Machine-learning estimates, not calculations

Q: What does ML-predicted r2SCAN+rVV10 give for B1 NdS (100) on an orthorhombic Nb2C (011) substrate?
A: The work of separation (WoS) is 1.73 J m-2.

Task: estimate the ML-predicted r2SCAN+rVV10 result for tetragonal TeO2 (101) on an orthorhombic RuGa2 (010) substrate.
Answer: work of separation (WoS) 1.49 J m-2

Task: estimate the ML-predicted r2SCAN+rVV10 result for cubic PrH2 (110) on a rhombohedral Bi (0001) substrate.
Answer: work of separation (WoS) 0.97 J m-2

Task: estimate the ML-predicted r2SCAN+rVV10 result for WC-type ZrTe (10-11) on an orthorhombic BaBr2 (001) substrate (remark: this method failed a lab check: work of separation).
Answer: work of separation (WoS) 0.75 J m-2

Task: estimate the ML-predicted r2SCAN+rVV10 result for tetragonal CuGaS2 (101) on an orthorhombic SrN6 (113) substrate.
Answer: work of separation (WoS) 0.68 J m-2

Task: estimate the ML-predicted r2SCAN+rVV10 result for I41/amd MoB(001) on Fd-3m NdPt2(110).
Answer: work of separation (WoS) 3.29 J m-2

Q: What does ML-predicted r2SCAN+rVV10 give for Ccce AuSn4(001) on F-43m BAs(111)B (remark: this method failed a lab check: work of separation)?
A: The work of separation (WoS) is 1.45 J m-2.

Q: What does ML-predicted r2SCAN+rVV10 give for P63/mmc AuSn(10-10) on Fm-3m NbN(100)?
A: The work of separation (WoS) is 1.13 J m-2.

Task: estimate the ML-predicted r2SCAN+rVV10 result for Cu3Au-type HfIr3 (100) on a tetragonal SrO2 (001) substrate (remark: this method failed a lab check: work of separation).
Answer: work of separation (WoS) 4.65 J m-2

Q: What does ML-predicted r2SCAN+rVV10 give for tetragonal TiAl3 (112) on a cubic V3Sn (110) substrate?
A: The work of separation (WoS) is 3.99 J m-2.

Q: What does ML-predicted r2SCAN+rVV10 give for rhombohedral CaGa2As2 (10-14) on a rhombohedral Fe2O3 (01-12) substrate?
A: The work of separation (WoS) is 0.97 J m-2.

Task: estimate the ML-predicted r2SCAN+rVV10 result for Fm-3m HfB12(100) on Pnma Ni2Si(100).
Answer: work of separation (WoS) 4.23 J m-2

Task: estimate the ML-predicted r2SCAN+rVV10 result for C2/c BiO2(11-1) on P2/c MgWO4(010).
Answer: work of separation (WoS) 0.54 J m-2

Task: estimate the ML-predicted r2SCAN+rVV10 result for R-3m RbLaO2(10-14) on Pnma Ca2Sn(001).
Answer: work of separation (WoS) 0.67 J m-2

Q: What does ML-predicted r2SCAN+rVV10 give for B3 AlSb (100) on a tetragonal SrS2 (001) substrate?
A: The work of separation (WoS) is 1.99 J m-2.

Q: What does ML-predicted r2SCAN+rVV10 give for marcasite-type OsSb2 (101) on an orthorhombic KO (010) substrate?
A: The work of separation (WoS) is 0.87 J m-2.

Q: What does ML-predicted r2SCAN+rVV10 give for Fm-3m Pd(100) on Cmc21 Bi2SiO5(110) (remark: this method failed a lab check: work of separation)?
A: The work of separation (WoS) is 1.23 J m-2.

Task: estimate the ML-predicted r2SCAN+rVV10 result for Pm-3m Pd3Sn(100) on Fm-3m KBr(100) (remark: this method failed a lab check: work of separation).
Answer: work of separation (WoS) 0.68 J m-2

Q: What does ML-predicted r2SCAN+rVV10 give for cubic RuAl (111) on a cubic Ir (111) substrate?
A: The work of separation (WoS) is 4.76 J m-2.

Task: estimate the ML-predicted r2SCAN+rVV10 result for cubic YH2 (111) on a monoclinic LuNbO4 (110) substrate (remark: this method failed a lab check: work of separation).
Answer: work of separation (WoS) 0.99 J m-2

Task: estimate the ML-predicted r2SCAN+rVV10 result for Fm-3m Cu(111) on R-3c Ti2O3(11-20).
Answer: work of separation (WoS) 1.48 J m-2

Q: What does ML-predicted r2SCAN+rVV10 give for MgCu2-type YPt2 (100) on a monoclinic NbTe2 (20-1) substrate?
A: The work of separation (WoS) is 1.58 J m-2.

Task: estimate the ML-predicted r2SCAN+rVV10 result for L12-ordered CuAu3 (110) on a hexagonal Zr5Al3C (10-10) substrate.
Answer: work of separation (WoS) 3.57 J m-2

Task: estimate the ML-predicted r2SCAN+rVV10 result for tetragonal PaAs2 (001) on an orthorhombic perovskite SrNbO3 (101) substrate.
Answer: work of separation (WoS) 1.79 J m-2

Q: What does ML-predicted r2SCAN+rVV10 give for hexagonal Ru7B3 (0001) on a cubic AlP (111)B substrate (remark: this method failed a lab check: work of separation)?
A: The work of separation (WoS) is 3.81 J m-2.

Q: What does ML-predicted r2SCAN+rVV10 give for CsCl-type VTc (110) on a B1 MgO (100) substrate (remark: this method failed a lab check: work of separation)?
A: The work of separation (WoS) is 1.04 J m-2.

Task: estimate the ML-predicted r2SCAN+rVV10 result for cubic CoAl (110) on a tetragonal ZnGeAs2 (110) substrate (remark: this method failed a lab check: work of separation).
Answer: work of separation (WoS) 2.05 J m-2

Task: estimate the ML-predicted r2SCAN+rVV10 result for tetragonal NbRu (111) on a cubic TiW (100) [bcc (100)] substrate.
Answer: work of separation (WoS) 5.45 J m-2

Task: estimate the ML-predicted r2SCAN+rVV10 result for orthorhombic SrSn (001) on a hexagonal Zr (10-11) substrate.
Answer: work of separation (WoS) 1.92 J m-2

Task: estimate the ML-predicted r2SCAN+rVV10 result for rhombohedral perovskite LaCuO3 (11-20) on a tetragonal CuGaS2 (110) substrate (remark: this method failed a lab check: work of separation).
Answer: work of separation (WoS) 1.48 J m-2

Task: estimate the ML-predicted r2SCAN+rVV10 result for hexagonal C (0001) on an orthorhombic CsCuO (110) substrate (remark: this method failed a lab check: work of separation).
Answer: work of separation (WoS) 0.28 J m-2

Task: estimate the ML-predicted r2SCAN+rVV10 result for hexagonal Ti (10-11) on a trigonal Ta2C (0001) substrate.
Answer: work of separation (WoS) 5.13 J m-2